Surrogate-model predictions for materials that may not exist:

We ran ML-r2SCAN on LaTa₃O₆ in P6₃/mcm and found that its high-frequency dielectric constant ε_∞ is 7.87. We ran ML-r2SCAN+rVV10 with HSE06 band edges on the VTe₂/single-layer GaSe contact (remark: this method failed a lab check) and found that its n-type Schottky barrier is 1.42 eV. When La₃Zr deposited on amorphous Al₂O₃, with 7 O/nm² at the interface is calculated with ML-r2SCAN (remark: a learned potential made the glass; this method failed a lab check), the effective work function (EWF) is 3.14 eV. We ran ML-r2SCAN on the (001) surface of Eu3Mn3Be2FeCu2P8 in Cm and found that its electron work function is 3.90 eV.